Estimated by a model fitted to DFT

According to surrogate HSE06, substitutional phosphorus on the silicon sublattice paired with a N_i interstitial in β-Si3N4 has a binding energy (positive if they attract) (Fermi level at mid-gap) of 1.53 eV. At the ML-HSE06 level, a complex of a Fe atom at an interstitial site and an extra, interstitial K atom in α-quartz SiO2 (P3221) shows a defect-pair binding energy for Fe_i(+1) + K_i(+1) → Fe_i–K_i(+2) of -0.95 eV.